Predictions of a model fitted to DFT for real and hypothetical materials (not simulated directly):

[an ML model of a dielectric-dependent hybrid + spin-orbit coupling] lanthanum indate/potassium tantalate on PrScO₃(001) (remark: this method failed a lab check): valence band discontinuity ΔEv (positive if higher in LaInO₃) = 0.19 eV
[ML-r2SCAN] NbRu₄Sn in F4̄3m: G = 68 GPa
[ML-r²SCAN+rVV10 with HSE06 band edges] Fm-3m Co2MnSi(111) on I4/mmm Sr2ZnN2(001), fit 2 (remark: this method failed a lab check): electron Schottky barrier = 0.49 eV
[ML-r2SCAN] MnCo₂Ga₄(201) in P4/mmm: γ_surf = 1.50 J/m2